These calculated values have been blurred a little, so none is exact

According to approximate HSE06, S on the P sublattice and a single H interstitial side by side in zinc-blende InP has a binding energy evaluated at the conduction band's bottom of 0.62 eV. At the approximate r2SCAN level, diffusing C interstitials in charge state +2 in zinc-blende ZnSe shows a rate-limiting migration barrier (in all three dimensions) of 0.63 eV. According to approximate HSE06, the nearest-neighbour pair of a vacancy left by a missing O atom and an empty O lattice site in zircon (ZrSiO4) has a binding energy (positive if they attract) (v_O(-2) + v_O(-1) → v_O–v_O(-3)) of 0.58 eV. At the approximate HSE06 level, Y occupying one Hf site directly beside F on the O sublattice in polar orthorhombic HfO2 shows a binding energy of the neutral pair of 5.8 eV. According to approximate HSE06, a single P atom replacing N paired with Cd occupying one Ga site at nearest-neighbour distance in wurtzite GaN (remark: Cd_Ga–P_N(+4) can rearrange into a lower defect; Cd_Ga–P_N(+4) may not be converged; Cd_Ga–P_N can rearrange into a lower defect) has a ε(+4/0) referenced to the valence band edge of 0.6 eV. At the approximate r2SCAN level, diffusing Ti interstitials in the +2 charge state in bulk hexagonal BN (unpaired electrons: 2) shows a migration enthalpy (within the (0 0 1) plane) of 0.7 eV. At the approximate HSE06 level, the nearest-neighbour configuration of the Mg_Zr substitutional defect and Mg at a site normally held by Zr in monoclinic ZrO2 shows an energy of the -2/-4 transition above the valence band top of 2.42 eV. At the approximate HSE06 level, the nearest-neighbour configuration of a single O vacancy and one Ge atom in place of a host Y atom in cubic Y2O3 (Ia-3) (remark: some electrons of Ge_Y(-3) may be the host's own) shows a binding energy for Ge_Y(-3) + v_O(0) → Ge_Y–v_O(-3) of 1.79 eV. At the approximate HSE06 level, F on O's site next to Li on Ga's site in β-Ga2O3 shows a binding energy for F_O(+1) + Li_Ga(-2) → F_O–Li_Ga(-1) of 1.83 eV. At the approximate HSE06 level, Hf on Al's site next to N on O's site in theta-Al2O3 shows a binding energy with pair and constituents neutral of 3.99 eV. At the approximate HSE06 level, the O vacancy with B at a site normally held by Si as its nearest neighbour in Si2N2O (Cmc21) shows a 0/-1 level below the conduction band minimum of 2.58 eV. At the approximate HSE06 level, the nearest-neighbour configuration of one H atom in an interstitial position and substitutional Si on the Al site in rhombohedral LaAlO3 (R-3c) (remark: Si_Al–H_i(+2) is lower with its parts further apart) shows a +2/0 level relative to the VBM of 4.13 eV. At the approximate HSE06 level, La on Hf's site next to P on Si's site in hafnon, HfSiO4 shows a charge-conserving binding energy for La_Hf(-1) + P_Si(-1) → La_Hf–P_Si(-2) of -0.17 eV. According to approximate HSE06, a complex of Sc replacing a Hf atom and a Si_Hf substitution in Hf0.5Zr0.5O2 in hafnia's polar orthorhombic form, with Hf and Zr in alternate (001) planes has a binding energy (Fermi level at mid-gap) of 0.17 eV. According to approximate HSE06, the interstitial S atom, q = 0 in AlN (wurtzite) has a migration enthalpy (in all three dimensions) of 1.77 eV. At the approximate HSE06 level, an arsenic atom occupying a boron site paired with silicon on the boron site in zinc-blende BAs shows a +1/0 charge-state transition energy above the VBM of 1.47 eV.